Estimated by a model fitted to DFT

cuprite Cu2O, As_int in charge state +3
functional: ML-estimated HSE06
energy barrier for diffusion (excluding formation): 1.11 eV